Surrogate-model predictions

ML-HSE06 predicts that the Ta–W complex (Ta$_{\mathrm{Hf}}$–W$_{\mathrm{Hf}}$) in m-HfO$_{2}$ (remark: shallow levels aren't counted) has a triple acceptor level (2−/3−) above E$_{v}$ of 5.52 eV.